Estimated by a model fitted to DFT

When ZrRh3(100) grown on Zr2Ni(211) is calculated with estimated r2SCAN+rVV10, the interfacial work of separation is 5.08 J m-2.
We ran estimated r2SCAN+rVV10 on hexagonal carbon(0001) grown on xenon(100) (remark: this method failed a lab check: work of separation) and found that its interfacial work of separation is 0.16 J m-2.
We ran estimated r2SCAN+rVV10 on gold(111) grown on SrGd2O4(001) (remark: this method failed a lab check: work of separation) and found that its interfacial work of separation is 0.93 J m-2.
When hexagonal carbon(0001) grown on SrN6(113) is calculated with estimated r2SCAN+rVV10 (remark: this method failed a lab check: work of separation), the interfacial work of separation is 0.25 J m-2.
We ran estimated r2SCAN+rVV10 on dinickel silicide (100) grown on KSmS2(0001) (remark: this method failed a lab check: work of separation) and found that its interfacial work of separation is 0.44 J m-2.
When Fm-3m RbBr(100) on I41/a SrMoO4(101) is calculated with estimated r2SCAN+rVV10, the interfacial work of separation is 0.44 J m-2.
We ran estimated r2SCAN+rVV10 on platinum digermanide (110) grown on erbium antimonide (100) and found that its interfacial work of separation is 1.21 J m-2.
When holmium(10-11) grown on RbLaS2(0001) is calculated with estimated r2SCAN+rVV10 (remark: this method failed a lab check: work of separation), the interfacial work of separation is 0.46 J m-2.
We ran estimated r2SCAN+rVV10 on PrPt2(111) grown on titanium nitride (100) and found that its interfacial work of separation is 1.85 J m-2.
When niobium diselenide (0001) grown on calcium molybdate (101) is calculated with estimated r2SCAN+rVV10 (remark: this method failed a lab check: work of separation), the interfacial work of separation is 0.39 J m-2.
We ran estimated r2SCAN+rVV10 on Ru2Si(010) grown on zirconium(10-10) and found that its interfacial work of separation is 4.5 J m-2.
We ran estimated r2SCAN+rVV10 on tantalum monoboride (111) grown on TmAu(110) and found that its interfacial work of separation is 3.06 J m-2.
When copper(100) grown on rhombohedral gallium oxide (0001) is calculated with estimated r2SCAN+rVV10 (remark: this method failed a lab check: work of separation), the interfacial work of separation is 1.4 J m-2.
When P4/mmm NbIr(110) on P42/n Zr3Ge(100) is calculated with estimated r2SCAN+rVV10, the interfacial work of separation is 4.49 J m-2.
We ran estimated r2SCAN+rVV10 on Pm-3m NbIr3(100) on P4/nmm ZrSiS(001) and found that its interfacial work of separation is 2.64 J m-2.
When strontium sulfide (100) grown on silver bromide (100) is calculated with estimated r2SCAN+rVV10, the interfacial work of separation is 0.97 J m-2.